Learned estimates of DFT results for possibly hypothetical materials:

formula  theory  remark  ideal work of separation (W_sep) [J/m2]
Cmcm V2B3(010) on P42/mnm SnO2(100)  ML-r2SCAN+rVV10  this method failed a lab check  3.66
cubic HfMo2(100) covered by rhombohedral Al2O3(0001)  ML-r2SCAN+rVV10  this method failed a lab check  2.82
rhombohedral Sb2Te3(0001) covered by orthorhombic YScO3(110)  ML-r2SCAN+rVV10  this method failed a lab check  0.37
hexagonal Ti(0001) covered by cubic ZrRu(111), fit 2  ML-r2SCAN+rVV10  this method failed a lab check  4.89
orthorhombic AlTaO4(010) covered by rhombohedral MgCO3(10-14)  ML-r2SCAN+rVV10  this method failed a lab check  0.90
monoclinic Cu6Sn5(001) covered by cubic NaCl(100)  ML-r2SCAN+rVV10  this method failed a lab check  0.38
cubic Ca2Nb2O7(110) covered by tetragonal RuO2(100)  ML-r2SCAN+rVV10  this method failed a lab check  0.84
hexagonal Zr3Al3C5(0001) covered by cubic TiC(100)  ML-r2SCAN+rVV10  this method failed a lab check  2.56
cubic BeTe(110) covered by tetragonal RuO2(101)  ML-r2SCAN+rVV10  this method failed a lab check  1.35
tetragonal BaNb4O6(100) covered by hexagonal Mg(0001), fit 4  ML-r2SCAN+rVV10  this method failed a lab check  1.65
C2/c Nb2O5(100) on Pm-3m Pd3Sn(111)  ML-r2SCAN+rVV10  this method failed a lab check  1.03
HfO2(210) (Pca21) covered by hexagonal ScB2(11-20)  ML-r2SCAN+rVV10  this method failed a lab check  2.40
cubic BeSe(111)A covered by orthorhombic Y3TaO7(110)  ML-r2SCAN+rVV10  this method failed a lab check  1.79
orthorhombic GeSe(100) covered by cubic Na(110)  ML-r2SCAN+rVV10  this method failed a lab check  0.70
rhombohedral Bi2Se3(0001) covered by cubic CuS2(110)  ML-r2SCAN+rVV10  this method failed a lab check  0.30
triclinic In4Sn3O12(001) covered by orthorhombic YF3(010)  ML-r2SCAN+rVV10  this method failed a lab check  0.97
tetragonal Cu2ZnSnS4(001) covered by cubic Ir(100)  ML-r2SCAN+rVV10  this method failed a lab check  2.81
cubic GeTe(110) covered by cubic K2O(111)  ML-r2SCAN+rVV10  this method failed a lab check  0.36
cubic GaAs(111)A covered by triclinic HfZrO4(101) [baddeleyite (-101)], fit 2  ML-r2SCAN+rVV10  this method failed a lab check  1.25
hexagonal MoSe2(0001) covered by orthorhombic Cu2CdSiSe4(110)  ML-r2SCAN+rVV10  this method failed a lab check  0.25
P63/mmc BaNiO3(11-20) on Im-3m Cs(111)  ML-r2SCAN+rVV10  this method failed a lab check  1.31
hexagonal WS2(0001) covered by trigonal ZrSe2(0001)  ML-r2SCAN+rVV10  this method failed a lab check  0.30
P-4m2 AlInAs2(001) [zincblende (100)] on P63mc AlN(11-20)  ML-r2SCAN+rVV10  this method failed a lab check  1.16
rhombohedral RbNdO2(10-14) covered by cubic KBr(100)  ML-r2SCAN+rVV10  this method failed a lab check  0.31
hexagonal PbI2(0001) [4H polytype] covered by orthorhombic BiF3(101)  ML-r2SCAN+rVV10  this method failed a lab check  0.22
tetragonal AgInSe2(110) covered by tetragonal TaAs(101)  ML-r2SCAN+rVV10  this method failed a lab check  1.52
cubic HfC(100) covered by orthorhombic Sr2Ge(100)  ML-r2SCAN+rVV10  this method failed a lab check  1.02
P63/mmc Ti3Al(0001) on F-43m BAs(110)  ML-r2SCAN+rVV10  this method failed a lab check  3.23
C2/m NbSb2(10-1) on Fm-3m Cu(100), fit 3  ML-r2SCAN+rVV10  this method failed a lab check  1.80
monoclinic LaNbO4(110) covered by monoclinic Ni3Sn4(001)  ML-r2SCAN+rVV10  this method failed a lab check  0.80
trigonal SiO2(01-11) covered by orthorhombic Rb2S3(100)  ML-r2SCAN+rVV10  this method failed a lab check  1.02
orthorhombic LiC(101) covered by orthorhombic Ag2GeO3(010)  ML-r2SCAN+rVV10  this method failed a lab check  1.35